Estimated by a model fitted to DFT

surrogate r2SCAN+rVV10 run on film of Ti₂O(0001) (P-3m1) on CuAl(001) (C2/m) finished: work of separation per unit area = 3.72 J/m^2
surrogate r2SCAN+rVV10 run on film of CaPtF₆(11-20) (R-3) on CaSnF₆(11-20) (R-3) finished: work of separation per unit area = 1.22 J/m^2
surrogate r2SCAN+rVV10 run on film of NaBr(100) (Fm-3m) on La₂O₂S(0001) (P-3m1) finished: work of separation per unit area = 0.32 J/m^2
surrogate r2SCAN+rVV10 run on film of LaCuO₃(01-12) (R-3c) on Er₂O₂Se(0001) (P-3m1) (remark: this method failed a lab check: work of separation) finished: work of separation per unit area = 1.59 J/m^2
surrogate r2SCAN+rVV10 run on film of NbN(100) (Fm-3m) on HfO₂(001) (P4₂/nmc) (remark: this method failed a lab check: work of separation) finished: work of separation per unit area = 2.08 J/m^2
surrogate r2SCAN+rVV10 run on film of PaAs₂(001) (P4/nmm) on TiSi₂(001) (Fddd) finished: work of separation per unit area = 1.87 J/m^2
surrogate r2SCAN+rVV10 run on interface between Ta(110) and Ta-terminated TaN(0001) (ε-TaN type) (remark: this method has passed no lab check, and failed one on pairs that react) finished: interface separation energy = 5.6 J/m^2
surrogate r2SCAN+rVV10 run on film of CoB(001) (Pnma) on YNi₂(111) (Fd-3m) finished: work of separation per unit area = 3.93 J/m^2
surrogate r2SCAN+rVV10 run on P-62m Pd2Si(10-10) on P63/mmc Nb2GaC(0001) finished: work of separation per unit area = 4.36 J/m^2
surrogate r2SCAN+rVV10 run on film of TaC(100) (Fm-3m) on Co₂FeSi(110) (Fm-3m) finished: work of separation per unit area = 3.04 J/m^2
surrogate r2SCAN+rVV10 run on P212121 ZnO2H2(001) on Pm-3m CsPbF3(110) finished: work of separation per unit area = 0.59 J/m^2
surrogate r2SCAN+rVV10 run on film of AlB₂(10-12) (P6/mmm) on La₂O₂Te(103) (I4/mmm) (remark: this method failed a lab check: work of separation) finished: work of separation per unit area = 1.17 J/m^2
surrogate r2SCAN+rVV10 run on P212121 Ag2SiO3(001) on Fm-3m ZrO2(111) finished: work of separation per unit area = 0.62 J/m^2
surrogate r2SCAN+rVV10 run on P63/mcm Ti5Si3(10-10) on Fm-3m Cs2SnCl6(110) (remark: this method failed a lab check: work of separation) finished: work of separation per unit area = 1.84 J/m^2
surrogate r2SCAN+rVV10 run on film of Ti₆Ge₅(010) (Ibam) on LuIr₂(100) (Fd-3m) finished: work of separation per unit area = 3.78 J/m^2
surrogate r2SCAN+rVV10 run on film of PtTe₂(0001) (P-3m1) on InSiTe₃(0001) (P-31m) (remark: this method failed a lab check: work of separation) finished: work of separation per unit area = 0.41 J/m^2